Machine-learning estimates for known or invented materials.

Ba4Ni40Sn3Hg2Ge9 (space group P3m1); ML-r2SCAN; bulk modulus B0 92 GPa
amorphous Al2O3 with a Cr3Ir metal gate, interfacial oxygen 4.5 nm⁻²; ML-r2SCAN (remark: a learned potential made the glass; this method failed a lab check); EWF 4.9 eV
Ba24FeZr5O36 (space group P-1), (1-10) surface; ML-r2SCAN; ionization potential (IP) 2.8 eV
(1 0 0) tetragonal BaScGa surface (space group P4/nmm); ML-RPBE; ΔE_ads(OOH) at the RPBE level 1.5 eV
orthorhombic MgSr2S3 (space group Imm2), lithium atom occupying a strontium lattice site, under the most favorable growth conditions for the defect; ML-r²SCAN with HSE06 band edges (remark: further charges may be stable); defect formation energy with EF halfway between the VBM and CBM 0.4 eV
(1 1 1) cubic Ra2PrSbO6 surface (space group Fm-3m); ML-r2SCAN (remark: 4f levels left out); ionization potential (IP) 2.9 eV
NiSi3P4 (space group Pmc21), (121) surface; ML-r2SCAN; surface energy γ 1.0 J m-2
rhombohedral ordered K1.5Li1.5As2P2O12 (space group R-3); ML-r²SCAN+rVV10; bulk modulus B0 60 GPa
monoclinic KCl·2H2O (space group P2_1/c); ML-r²SCAN+rVV10; modulus of rigidity 8 GPa
Y impurity in W at T = 550 K; ML-r2SCAN; segregation free energy at grain boundaries (ΔF_seg) -1.9 eV
InSiTe (space group R-3m), interstitial H, in the growth that favours it most; ML-r²SCAN+rVV10 with HSE06 band edges (remark: further charges may be stable); defect formation energy with EF halfway between the VBM and CBM 1.5 eV
amorphous 71MgO-29GeO2 (mol%); ML-r²SCAN+rVV10 (remark: a learned potential made the glass); ΔEf -2.5 eV atom⁻¹